{"compound": "Zr4ZnSi", "space_group": "P4/mcc", "method": "ML-r2SCAN", "Drude plasma frequency [eV]": 3.20}
{"compound": "Ti10Al3Sn3", "space_group": "P-62m, #189", "system": "(0001) slab", "method": "ML-RPBE", "RPBE adsorption energy of NH2 [eV]": -1.69}
{"compound": "lanthanum (La)", "space_group": "P6_3/mmc, #194", "system": "dilute Mo impurity", "method": "ML-r2SCAN", "enthalpy of dissolution of the solute from its elemental form [eV]": 1.47}
{"compound": "YZn2Hg", "space_group": "Cmcm, #63", "system": "(0 0 1) slab", "method": "ML-r2SCAN", "vacuum work function [eV]": 4.00}
{"compound": "melt-quenched amorphous (ZnO)0.84(ZrO2)0.16", "method": "ML-r2SCAN with HSE06's shift", "remark": "a learned potential made the glass; this method failed a lab check", "predicted optical band gap (Tauc) [eV]": 2.87}
{"compound": "Ag(111)/monolayer BiOI junction", "method": "ML-r2SCAN+rVV10", "unrelaxed W_sep [J m-2]": 0.47}
{"compound": "PtSbS", "space_group": "P2_13, #198", "method": "ML-HSE06", "predicted band-gap energy [eV]": 0.00}
{"compound": "Ni2MnPt2", "space_group": "C2/m, #12", "method": "ML-r2SCAN+rVV10", "predicted band-gap energy [eV]": 0.00}